| Formula | Symmetry | System | Method | Remark | Donor level (0/+1) above Ev [eV] |
|---|---|---|---|---|---|
| STe | R3m | Te antisite on the S site (Te_S) | ML-r2SCAN+rVV10 with HSE06 band edges | further charges may be stable | 0.22 |